Estimated by a model fitted to DFT

diamond cubic Si, nitrogen on the silicon site next to an extra, interstitial silicon atom / ML-HSE06 / binding energy of the pair in charge state +1 3.59 eV